formula; theory; remark; mass density [g/cm3]
amorphous Mg35Ni43Ta22; ML-DFT-r2SCAN; a learned potential made the glass; 7.93
amorphous Co62Ir35Ti3; ML-DFT-r2SCAN; a learned potential made the glass; 13.22
amorphous Si0.6Mg0.4OxNy (N/(N+O) = 0.5); ML-r2SCAN+rVV10; a learned potential made the glass; 2.87
amorphous Ge13S14Te73; ML-r2SCAN+rVV10; a learned potential made the glass; 5.16